A fitted model's guesses for materials that may not exist:

* K7RbTe2Se14 [P3]: ML-DFT (r2SCAN) c_v at 298 K 0.337 J g⁻¹ K⁻¹
* Ca2CuIn2 [C2/m]: ML-DFT (r2SCAN) ratio of bulk modulus to shear modulus 2.33
* C16H18Br4Na2O12V2 [P-1]: ML-r2SCAN+rVV10 shifted to the HSE06 gap direct absorption onset at α = 10 μm⁻¹ 4.61 eV
* SrGa2Se4 [I422]: ML-DFT (r2SCAN) modulus of elasticity 52 GPa
* BaGeO3 (barium germanate) [C2/c], Sb_Ge defect: ML-DD-RSH-CAM (remark: further charges may be stable) (+/0) thermodynamic transition level below the conduction band edge 2.97 eV
* NiAl2TiSe6 [R3]: ML-r2SCAN+U maximum local magnetic moment 1.55 Bohr magnetons
* Cu3RuPtAu7 [I4mm]: ML-DFT (r2SCAN) L* (CIELAB colour) 84.3
* CoMnTeO4 [P4122], at 300 K: ML-r2SCAN+U cutoff frequency for 50% of the phonon heat transport 48.3 cm^-1
* Ca3Cu4Al4 [I-43m]: ML-DFT (r2SCAN) interband ε_2 at 1.25 eV 27.5
* B3H6LiS7P [P-1]: ML-r2SCAN+rVV10 vibrational free energy at 200 K 125.7 meV/atom
* CaAsScSe3 [P2_1/m]: ML-r2SCAN+rVV10 shifted to the HSE06 gap birefringence (λ = 589 nm) 1.00
* Sr2Sn2Bi [Pbam]: ML-r2SCAN+rVV10 ω_p,max 3.72 eV
* Mn2Ga2Mg [P4/mbm]: ML-DFT (r2SCAN) predicted E_g (with SOC) 0.00 eV
* CaCuP4S12 [C2/c]: ML-DFT (r2SCAN) Debye temperature from the mean phonon frequency 509 K
* Y2Ni3Sn [R-3m]: ML-DFT (r2SCAN) rms electron group velocity at E_F 4.08 ×10⁵ m/s
* Cu2HfGa [P63/mmc]: ML-DFT (r2SCAN) speed of sound (transverse waves) 2.62 km s⁻¹